At the ML-r2SCAN+rVV10 level, La0.39Si0.3Ge0.2Ga0.11Ox glass (remark: a learned potential made the glass) shows a density of 4.75 g/cm^3.
At the ML-r2SCAN+rVV10 level, silicon lanthanum aluminum oxynitride glass (Si0.74La0.15Al0.11O0.542N0.885) (remark: a learned potential made the glass) shows a density of 3.61 g/cm^3.
At the ML-r2SCAN+rVV10 level, Si0.76Ba0.11Al0.08Mg0.05Ox glass (remark: a learned potential made the glass) shows a density of 2.75 g/cm^3.
According to ML-r2SCAN+rVV10, zirconium lutetium oxynitride glass (Zr0.94Lu0.06O1.743N0.152) (remark: a learned potential made the glass) has a density of 5.75 g/cm^3.
According to ML-r2SCAN+rVV10, amorphous Ir76La24 oxynitride with 39% N (remark: a learned potential made the glass) has a density of 9.27 g/cm^3.
At the ML-r2SCAN+rVV10 level, Ba0.91Ti0.09Ox glass (remark: a learned potential made the glass) shows a density of 5.40 g/cm^3.
According to ML-r2SCAN+rVV10, amorphous Ti60In6Se19Te15 (remark: a learned potential made the glass) has a density of 5.31 g/cm^3.
According to ML-r2SCAN+rVV10, Ga0.65Si0.27Zn0.08Ox glass (remark: a learned potential made the glass) has a density of 4.26 g/cm^3.
At the ML-r2SCAN+rVV10 level, amorphous Si39Al28Ti23Ni10 oxide (remark: a learned potential made the glass) shows a density of 2.97 g/cm^3.
According to ML-r2SCAN+rVV10, Zn0.51Mg0.22In0.14Ga0.13Ox glass (remark: a learned potential made the glass) has a density of 5.22 g/cm^3.
According to ML-r2SCAN+rVV10, amorphous Si73B27 oxynitride with 69% N (remark: a learned potential made the glass) has a density of 2.67 g/cm^3.
According to ML-r2SCAN+rVV10, Nb0.68Ta0.19Ti0.13Ox glass (remark: a learned potential made the glass) has a density of 4.77 g/cm^3.
According to ML-r2SCAN+rVV10, hafnium titanium oxide glass (Ti/(Hf+Ti) = 0.24) (remark: a learned potential made the glass) has a density of 8.30 g/cm^3.
At the ML-r²SCAN level, Y0.51P0.49 glass (remark: a learned potential made the glass) shows a density of 4.66 g/cm^3.
According to ML-r2SCAN+rVV10, amorphous Ge12Se48Te40 (remark: a learned potential made the glass) has a density of 4.92 g/cm^3.
At the ML-r2SCAN+rVV10 level, Sb43S30Se27 glass (remark: a learned potential made the glass) shows a density of 4.71 g/cm^3.
According to ML-r2SCAN+rVV10, Se0.71P0.2La0.09 glass (remark: a learned potential made the glass) has a density of 4.28 g/cm^3.
According to ML-r2SCAN+rVV10, S0.8Se0.14P0.06 glass (remark: a learned potential made the glass) has a density of 2.30 g/cm^3.
According to ML-r2SCAN+rVV10, amorphous Ge4Te96 (remark: a learned potential made the glass) has a density of 5.71 g/cm^3.
At the ML-r2SCAN+rVV10 level, Ga0.56Ta0.44Ox glass (remark: a learned potential made the glass) shows a density of 6.39 g/cm^3.
At the ML-r2SCAN+rVV10 level, Si0.43P0.35B0.22Ox glass (remark: a learned potential made the glass) shows a density of 2.30 g/cm^3.
According to ML-r²SCAN, glassy Co0.63Mo0.37 (remark: a learned potential made the glass) has a density of 9.57 g/cm^3.
At the ML-r2SCAN+rVV10 level, amorphous Hf52As48 oxide (remark: a learned potential made the glass) shows a density of 6.54 g/cm^3.
According to ML-r2SCAN+rVV10, silicon yttrium aluminum oxynitride glass (Si0.58Y0.23Al0.19O1.029N0.507) (remark: a learned potential made the glass) has a density of 3.45 g/cm^3.
At the ML-r²SCAN level, glassy Fe0.55B0.36Cu0.09 (remark: a learned potential made the glass) shows a density of 7.11 g/cm^3.
According to ML-r2SCAN+rVV10, aluminum-tellurium glass (10 at.% Al and 90 at.% Te) (remark: a learned potential made the glass) has a density of 5.47 g/cm^3.
According to ML-r2SCAN+rVV10, amorphous Ta47Ti30Zr23 oxide (remark: a learned potential made the glass) has a density of 6.29 g/cm^3.
According to ML-r2SCAN+rVV10, germanium hafnium oxynitride glass (Ge0.78Hf0.22O1.742N0.172) (remark: a learned potential made the glass) has a density of 5.19 g/cm^3.
According to ML-r2SCAN+rVV10, Zr0.4B0.32Al0.28Ox glass (remark: a learned potential made the glass) has a density of 3.95 g/cm^3.
At the ML-r²SCAN level, glassy Ni0.44B0.31W0.25 (remark: a learned potential made the glass) shows a density of 12.00 g/cm^3.
According to ML-r2SCAN+rVV10, Al0.61Y0.23Sr0.16Ox glass (remark: a learned potential made the glass) has a density of 3.83 g/cm^3.
At the ML-r2SCAN+rVV10 level, AlInYOx glass (Al:In:Y = 71:19:10) (remark: a learned potential made the glass) shows a density of 4.18 g/cm^3.